Surrogate-model predictions

## diamond, complex of substitutional N on the C sublattice and substitutional Se on the C sublattice
estimated HSE06 results
remark: shallow levels aren't counted
+1/0 level, VBM-referenced: 4.16 eV

## HfO2 (space group Pca21), interstitial Cr next to interstitial Li
estimated HSE06 results
remark: shallow levels aren't counted
transition level for +2/+1 relative to the VBM: 3.57 eV

## monoclinic ZrO2, P_O substitutional defect next to Mg at a site normally held by Zr
surrogate HSE06 results
remark: shallow levels aren't counted
ε(+3/+1) above the valence band maximum: 2.8 eV

## α-Al2O3 (space group R-3c), chlorine atom occupying an oxygen site next to a gallium atom occupying an oxygen site
estimated HSE06 results
remark: shallow levels aren't counted
E(+2/+1) − E_VBM: 3.23 eV